Predictions of a model fitted to DFT for possibly hypothetical materials (not calculations):

When a dilute La impurity in alpha-Cr is calculated with ML-DFT (r2SCAN), the heat of solution with respect to the pure elemental solute is 4.8 eV.